Every entry in this file is a machine-learned estimate of what the listed functional would return, not a calculated or measured result. Some random noise has been added.

Evaluating the work of separation (relaxed, with the impurity staying on whichever surface gives the lower energy) for an interface holding an amount of O equivalent to 0.33 ML between Ru(0001) and Hf-ended HfB2(0001) (aluminium diboride structure) (remark: this method has passed no lab check, and failed one on pairs that react) with estimated r2SCAN+rVV10 gives about 2.6 J/m2.
The estimated r2SCAN+rVV10 result for the work of separation of the Pt3Sn(111)/CaF2(111) (fluorite structure) interface after the addition of 2.2 atoms of N per square nanometre (remark: this method failed a lab check: a work of adhesion's change between two substrates) is about 0.43 J/m2.
According to estimated r2SCAN+rVV10, the separation energy per unit area (after relaxation, impurity kept on the side that minimizes the energy) for thortveitite-type Y2Si2O7(110) covered first with Ti at an areal density of 7.6 nm^-2 and then with Mo(110) (remark: this method failed a lab check: a work of adhesion's change between two substrates) equals 2.0 J/m2.
System: a layer of Rh(111) on a substrate of rutile-type MgF2(101) with an amount of F equivalent to 0.82 ML sandwiched between them (remark: this method failed a lab check: a work of adhesion's change between two substrates); functional: estimated r2SCAN+rVV10; relaxed work of separation (cost per unit area of detaching the film, with the impurity on the more favourable face): about 0.6 J/m².
Based on estimated r2SCAN+rVV10, the relaxed work of adhesion for the La(111)/HfC(001) (rock salt structure) interface with 1.43 ML of S (remark: this method has passed no lab check, and failed one on pairs that react) is estimated at 0.3 J/m2.
Entry for Sn(100) in contact with zircon-type ZrSiO4(100) across an interface containing 1.12 ML of Cl (remark: this method failed a lab check: a work of adhesion's change between two substrates): estimated r2SCAN+rVV10 relaxed adhesion energy (work per area to split the interface, minimized over which surface keeps the impurity) = about 0.5 J/m2.
Within the estimated r2SCAN approximation, the film-substrate work of separation (including relaxation, with the impurity remaining on the surface where it is more stable) for the TiN(001)/Mo5Si3(101) (W5Si3 structure) junction incorporating B at 13.5 atoms per nm² (remark: not checked against measurements) takes the value 1.3 J/m2.
Note on Ga(010) on fluorite-type ThO2(110) with 6.3e14 atoms/cm² of Mg between them (remark: not checked against measurements): relaxed film-substrate work of separation with estimated r2SCAN is about 1.1 J/m².
Within estimated r2SCAN+rVV10, the impurity-modified work of separation for Ru(0001) deposited over a sheet density of 1.4e15 S atoms per cm² on rhombohedral perovskite-type LaAlO3(10-10) (remark: this method failed a lab check: a work of adhesion's change between two substrates) comes to about 0.50 J/m2.
Our estimated r2SCAN estimate of the film-substrate work of separation (including relaxation, with the impurity remaining on the surface where it is more stable) for Ta(110) bonded to BaO-ended cubic perovskite-type BaTiO3(001) with a sheet density of 1.4e15 Mg atoms per cm² in between (remark: not checked against measurements) is 0.64 J/m².
For VSi-ended V3Si(001) (A15 structure) covered first with B at 9.2 atoms per nm² and then with NiAl(110) (remark: not checked against measurements), estimated r2SCAN gives the relaxed work of separation (cost per unit area of detaching the film, with the impurity on the more favourable face) as 3.3 J/m².
In estimated r2SCAN+rVV10, the relaxed adhesion energy (work per area to split the interface, minimized over which surface keeps the impurity) associated with Ta(110)/HfO2(110) (polar orthorhombic hafnia structure) with 10.9 atoms/nm² of C between film and substrate (remark: this method failed a lab check: a work of adhesion's change between two substrates) is 1.5 J/m².
The relaxed work of adhesion that estimated r2SCAN assigns to Fe(110) deposited over H at 2/3 monolayer coverage on NiGe(011) (MnP structure) (remark: not checked against measurements) is about 1.7 J/m2.
The estimated r2SCAN interfacial work of separation for W2C(101) (ζ-Fe2N structure) covered first with Ti impurities at 1.2e15 cm⁻² and then with Tl(0001) (remark: not checked against measurements) is 1.9 J/m2.
For Mo(110) deposited over 6.7 atoms of C per square nanometre on berlinite-type AlPO4(10-12) (remark: this method failed a lab check: a work of adhesion's change between two substrates), the estimated r2SCAN+rVV10 relaxed separation work is 0.8 J/m2.
For the relaxed film-substrate work of separation for Ce(001) on C40-type TaSi2(10-11) with 9.0 atoms of O per square nanometre where the two meet (remark: not checked against measurements), the estimated r2SCAN value is about 1.2 J/m².
If estimated r2SCAN is used for W(110) deposited over 7.9e14 B atoms per square centimetre on TiN(110) (rock salt structure) (remark: not checked against measurements), the resulting relaxed work of separation (impurity left on the energetically preferred surface) is about 3.63 J/m².
The table lists the estimated r2SCAN relaxed adhesion energy (work per area to split the interface, minimized over which surface keeps the impurity) for tetragonal zirconia-type ZrO2(101) coated with Ta(110), with C at a dose of 1.3e15 cm^-2 at the boundary (remark: not checked against measurements) as about 0.28 J/m2.
